Within ML-r²SCAN, orthorhombic TiAl2SiNi2 in Fmmm, No. 69 is found to have an enthalpy of formation of -0.55 eV atom⁻¹. Within ML-r²SCAN, Th2TiNbN4 in P2/m is found to have an enthalpy of formation of -1.60 eV atom⁻¹. Within ML-r2SCAN+U, Mg30AgCrS32 in P4/mmm is found to have an enthalpy of formation of -1.61 eV atom⁻¹. monoclinic Sc2GeS5 in P21, No. 4 was studied in ML-r2SCAN+rVV10, where its enthalpy of formation equals -1.49 eV atom⁻¹. rhombohedral Ir6ZrSi3P in R3m, No. 160 was studied in ML-r²SCAN, where its enthalpy of formation equals -0.77 eV atom⁻¹. rhombohedral Zn3RhCo2 in R-3m, No. 166 was studied in ML-r²SCAN, where its enthalpy of formation equals -0.14 eV atom⁻¹. Al3Zn3Ga8 in Immm was studied in ML-r²SCAN, where its enthalpy of formation equals 0.11 eV atom⁻¹. trigonal NiV9Ti2B2C8 in P3m1, No. 156 was studied in ML-r²SCAN, where its enthalpy of formation equals -0.67 eV atom⁻¹. Within ML-r²SCAN, orthorhombic VTi3Sb8 in Amm2, No. 38 is found to have an enthalpy of formation of -0.32 eV atom⁻¹. Within ML-r²SCAN, triclinic Ti2CaSi14Cl4 in P-1, No. 2 is found to have an enthalpy of formation of -0.61 eV atom⁻¹. orthorhombic Sr2NNbO6 in Ibam, No. 72 was studied in ML-r²SCAN, where its enthalpy of formation equals -2.42 eV atom⁻¹. monoclinic TcCsO2F4 in Cm, No. 8 was studied in ML-HSEsol, where its enthalpy of formation equals -2.11 eV atom⁻¹.